A fitted model's guesses (not first-principles results):

According to ML-HSE06+SOC, In0.625Ga0.375As/InP on InAs0.75Sb0.25(001) (remark: this method failed a lab check) has a conduction band offset ΔE_c (positive if lower in In0.625Ga0.375As) of 0.46 eV.

At the ML-HSE06+SOC level, In0.9375Ga0.0625As0.375P0.625/In0.125Al0.625Ga0.25As0.5Sb0.5 on InP(110) (remark: this method failed a lab check) shows a conduction band offset ΔE_c (positive if lower in In0.9375Ga0.0625As0.375P0.625) of 0.80 eV.

According to ML-HSE06+SOC, Al0.5Ga0.5As/Al0.75Ga0.25As0.8125P0.1875 on GaP0.625Sb0.375(110) (remark: this method failed a lab check) has a conduction band offset ΔE_c (positive if lower in Al0.5Ga0.5As) of -0.15 eV.

At the ML-HSE06+SOC level, In0.8125Ga0.1875As/In0.5625Al0.0625Ga0.375As0.5Sb0.5 on In0.8125Ga0.1875Sb(001) (remark: this method failed a lab check) shows a conduction band offset ΔE_c (positive if lower in In0.8125Ga0.1875As) of 0.38 eV.